Surrogate-model predictions for real and hypothetical materials (not simulated directly):

We ran ML-r2SCAN shifted to the HSE06 gap on Mg2Ge3O8 (space group P4332) and found that its predicted onset–gap separation (E$_{onset}$ − E$_{gap}$) is 0.18 eV.
We ran ML-r2SCAN meta-GGA on SrNiAuP (space group P4/nmm) and found that its Re ε$_{r}$ at 633 nm wavelength is -4.